# A fitted model's guesses for real and hypothetical materials (not first-principles results)

La₃Ge (Pm3̄n) by ML-DFT (r2SCAN) => heat of formation -0.47 eV per atom
DyWSb (I4/mmm) by ML-DFT (r2SCAN) => incompressibility 107 GPa
C₉H₉NO₃ (P1̄) by ML-hybrid DFT (HSE06) => predicted band gap Eg 3.31 eV
amorphous Al53Si37Ba10 oxide by ML-r²SCAN with HSE06's shift (remark: a learned potential made the glass; this method failed a lab check) => predicted Tauc bandgap Eg 6.23 eV
Mg₂BeHg₃Sb₆O₁₅ (P1), (1 1̄ 0) surface plane, from the bulk band edges by ML-hybrid DFT (HSE06) => IP 6.47 eV
Co(OCl)F (R3m) by ML-r²SCAN+rVV10 => shear modulus 16.7 GPa
Ge₀.₃₇Si₀.₁₂As₀.₁₈Te₀.₃₃ glass by ML-r²SCAN with HSE06's shift (remark: a learned potential made the glass; this method failed a lab check) => predicted Tauc bandgap Eg 0.52 eV
cesium antimony bromide (Cs₃Sb₂Br₉) (P3̄m1) by ML-r²SCAN+rVV10 => predicted band gap Eg 1.99 eV
ZnMn2V2O8 (Amm2) by ML-r²SCAN+U => shear modulus 36.1 GPa
Hf₂Be₁₆Al₄Zn₄OsAu₃ (P3m1) by ML-DFT (r2SCAN) => bulk resistivity at room temperature 22.6 μΩ·cm
ZnCdSe (Zn fraction 0.6875)/In₀.₆₂₅Al₀.₀₆₂₅Ga₀.₃₁₂₅As, pseudomorphic on In₀.₅Al₀.₅As(001) by ML-HSE06 with spin–orbit coupling (remark: this method failed a lab check) => conduction band offset of In₀.₆₂₅Al₀.₀₆₂₅Ga₀.₃₁₂₅As with respect to Zn₀.₆₈₇₅Cd₀.₃₁₂₅Se -0.37 eV
Pt₂CuAl (Immm) by ML-hybrid DFT (HSE06) => heat of formation -0.73 eV per atom
SiScTiOxNy glass (Si:Sc:Ti = 79:13:8, O:N = 94:6) by an ML model of a learned potential => density 2.43 g/cm³
Tl₂SrNpF₈ (Pmmm) by ML-hybrid DFT (HSE06) => predicted band gap Eg 3.31 eV
Zr2Mn3AlN6 (P1) by ML-DFT (r2SCAN) => incompressibility 178 GPa
CuInSiS₄ (I4̄), substitutional Mg on the In site, under the most favorable growth conditions for the defect by ML-r²SCAN with HSE06 band edges (remark: further charges may be stable) => formation energy with the Fermi level at midgap 0.23 eV
monolayer HfSe2 on TaN(110) by ML-r²SCAN+rVV10 => unrelaxed work of adhesion 1.58 J/m²
Te₂As₂Rh₂Xe (Pbca) by ML-DFT (r2SCAN) => predicted band gap Eg 0.44 eV
AlTaOxNy glass (Al:Ta = 89:11, O:N = 72:28) by ML-DFT (r2SCAN) (remark: a learned potential made the glass) => static dielectric constant 10.5
Al2Cu6Si3Ag (I4/mmm) by ML-DFT (r2SCAN) => heat of formation 0.01 eV per atom
BaSr₂AlO₄F (I4/mcm), substitutional Mg on the Al site by ML-r²SCAN with HSE06 band edges (remark: further charges may be stable) => (0/−) level relative to the valence band maximum 1.33 eV
AlGaSb (Al fraction 0.25)/In₀.₀₆₂₅Al₀.₈₁₂₅Ga₀.₁₂₅As₀.₁₈₇₅Sb₀.₈₁₂₅, pseudomorphic on AlSb(001) by ML-HSE06 with spin–orbit coupling (remark: this method failed a lab check) => valence band offset of Al₀.₂₅Ga₀.₇₅Sb with respect to In₀.₀₆₂₅Al₀.₈₁₂₅Ga₀.₁₂₅As₀.₁₈₇₅Sb₀.₈₁₂₅ 0.31 eV
V₆CrPt (Amm2), (1 1 1) surface plane by ML-DFT (r2SCAN) => specific surface energy 2.80 J/m²
Al0.5625Ga0.4375As/Al0.4375Ga0.5625As on In0.77Ga0.23P(110) by ML-HSE06 with spin–orbit coupling (remark: this method failed a lab check) => valence band offset of Al₀.₅₆₂₅Ga₀.₄₃₇₅As with respect to Al₀.₄₃₇₅Ga₀.₅₆₂₅As -0.07 eV